Q: What does ML-DD-RSH-CAM give for interstitial O in Y2(SiO3)3 (I213) (remark: further charges may be stable)?
A: The transition level above valence band (+1/0) is 3.15 eV.